Estimates from a network trained on simulations for known or invented materials (not simulated directly)

Compound & Symmetry & Theory & ⟨ε2^inter⟩ (800–2500 nm) \\
\hline
URh3Ni & Pm-3m & ML-DFT-r2SCAN & 48.7 \\